At the ML-r²SCAN+rVV10 level, Bi4VSr5 (space group Cm, monoclinic) shows an estimated E_g of 0.27 eV. According to ML-r²SCAN+rVV10, a cubic Cu3Au (100)/kesterite-type Cu2ZnSnS4 (001) stack (remark: this method failed a lab check) has a work of separation of 1.94 J m-2. At the ML-r²SCAN+rVV10 with HSE06 band edges level, the D8m W5Si3 (101)/foordite SnNb2O6 (100) contact (remark: this method failed a lab check) shows an E_c − E_F at the interface of 0.61 eV. According to ML-r²SCAN, the Ga2Zn4Ca3 (221) surface (space group C2/m, monoclinic) has an E_vac − E_F of 3.36 eV. At the ML-r²SCAN+rVV10 with HSE06 band edges level, a CuPd (110) coating on LaScO3 (001) shows an E_c − E_F at the interface of 2.93 eV. According to ML-r²SCAN, Rh in dilute solid solution in Mg (space group P63/mmc, hexagonal) has a solution enthalpy referenced to the pure solute element of -0.95 eV. According to ML-r²SCAN, Sr in dilute solid solution in Ni has a solution enthalpy referenced to the pure solute element of 3.68 eV. According to ML-HSE06, In2Ba3O5F2 (space group I4/mmm, tetragonal) has an estimated E_g of 3.26 eV. According to ML-r²SCAN, non-crystalline Ti0.73Hf0.2Bi0.07O1.965 (remark: a learned potential made the glass) has an ε_s of 28.6. At the ML-r²SCAN level, WOsCsO6 (space group Cmmm, orthorhombic) shows an isotope-pure κ_ph at room temperature, averaged over directions (BTE, r2SCAN) of 5.6 W m-1 K-1. At the ML-r²SCAN with HSE06 band edges level, the Ca3Au/3C-SiC (110) interface (remark: this method failed a lab check) shows an E_c − E_F at the interface of 0.75 eV. According to ML-r²SCAN+rVV10, amorphous Si57B27Al16 oxide (remark: a learned potential made the glass) has a mass density ρ_m of 2.17 g/cm^3.